Machine-learning estimates, not calculations

1. wurtzite AlN (space group P6₃mc, #186), Liᵢ–Lu_Al center: surrogate HSE06 association energy for p-type limit, E_F = E_v (positive = bound) 0.17 eV